# Surrogate-model predictions for possibly hypothetical materials

* HoCuCd2 [P4/nmm]: ML-r2SCAN solar absorptance of an opaque sample 35.2 %
* SrSAu2 [P4/mmm]: ML-r2SCAN solar absorptance of an opaque sample 58.4 %
* Sm2Pd3Si5 [Ibam]: ML-r2SCAN solar absorptance of an opaque sample 43.9 %
* YCrOTe2 [C2/m]: ML-r2SCAN solar absorptance of an opaque sample 62.9 %
* BaPd2Ga [R-3m]: ML-r2SCAN solar absorptance of an opaque sample 40.1 %
* ordered Ga0.75In0.125Al0.125 [Cmmm]: ML-r2SCAN solar absorptance of an opaque sample 9.5 %
* Ca3RhCo2O9 [P4/mmm]: ML-r2SCAN solar absorptance of an opaque sample 59.2 %
* HfNbCuSi2W2 [P4/nmm]: ML-r2SCAN solar absorptance of an opaque sample 43.0 %
* TiSeO [P3m1]: ML-r²SCAN+rVV10 solar absorptance of an opaque sample 59.0 %
* Mg17Al13Cd4Cu7 [Cmmm]: ML-r2SCAN solar absorptance of an opaque sample 22.2 %
* La4Ni2IrRh [P6/mmm]: ML-r2SCAN solar absorptance of an opaque sample 43.8 %
* Ir3Zn2Si [Cmmm]: ML-r2SCAN solar absorptance of an opaque sample 44.8 %